## Pm-3m RuAl(110) on Fm-3m Au(111), fit 3
ML-r2SCAN+rVV10 results
remark: this method failed a lab check
work of separation per unit area: 3.16 J/m^2

## Mo3Ge(110) (Pm-3n) deposited on Zn3P2(001) (P42/nmc)
ML-r2SCAN+rVV10 results
remark: this method failed a lab check
work of separation per unit area: 3.37 J/m^2

## YNi2(100) (Fd-3m) deposited on ZnSe(110) (F-43m)
ML-r2SCAN+rVV10 results
remark: this method failed a lab check
work of separation per unit area: 1.96 J/m^2

## CaCrO4(100) (I41/amd) deposited on Ta2GaC(0001) (P63/mmc)
ML-r2SCAN+rVV10 results
remark: this method failed a lab check
work of separation per unit area: 3.20 J/m^2

## LaSeF(10-10) (P63/mmc) deposited on NbRu(101) (P4/mmm)
ML-r2SCAN+rVV10 results
remark: this method failed a lab check
work of separation per unit area: 1.39 J/m^2

## AuSn(0001) (P63/mmc) deposited on SrTiO3(100) (Pm-3m), fit 2
ML-r2SCAN+rVV10 results
remark: this method failed a lab check
work of separation per unit area: 0.90 J/m^2

## XeF4(10-2) (P21/c) deposited on HfZrO4(001) (P21) [ferroelectric hafnia (100)]
ML-r2SCAN+rVV10 results
remark: this method failed a lab check
work of separation per unit area: 1.21 J/m^2

## Nb(110) (Im-3m) deposited on BiTi8O7(010) (Cmmm)
ML-r2SCAN+rVV10 results
remark: this method failed a lab check
work of separation per unit area: 2.83 J/m^2

## P63/mmc GaS(0001) on Ama2 Sr2GeSe4(100)
ML-r2SCAN+rVV10 results
remark: this method failed a lab check
work of separation per unit area: 0.26 J/m^2

## Ag(100) (Fm-3m) deposited on CoAl2O4(100) (Fd-3m), fit 2
ML-r2SCAN+rVV10 results
remark: this method failed a lab check
work of separation per unit area: 1.13 J/m^2

## Gd2BiO2(001) (I4/mmm) deposited on AlNbO4(001) (C2/m)
ML-r2SCAN+rVV10 results
remark: this method failed a lab check
work of separation per unit area: 1.52 J/m^2

## TiO2(100) (P42/mnm) deposited on 4H SiC(11-20)
ML-r2SCAN+rVV10 results
remark: this method failed a lab check
work of separation per unit area: 2.39 J/m^2

## Pnma YAlO3(110) on Im-3m V(100)
ML-r2SCAN+rVV10 results
remark: this method failed a lab check
work of separation per unit area: 2.42 J/m^2

## Fd-3m Bi2Ir2O7(111) on P3m1 CuScS2(11-20)
ML-r2SCAN+rVV10 results
remark: this method failed a lab check
work of separation per unit area: 1.53 J/m^2

## Ag(100) (Fm-3m) deposited on Li3Sb(111) (Fm-3m), fit 2
ML-r2SCAN+rVV10 results
remark: this method failed a lab check
work of separation per unit area: 1.05 J/m^2

## MoO2(10-1) (P21/c) deposited on La2O2S(0001) (P-3m1), fit 2
ML-r2SCAN+rVV10 results
remark: this method failed a lab check
work of separation per unit area: 1.26 J/m^2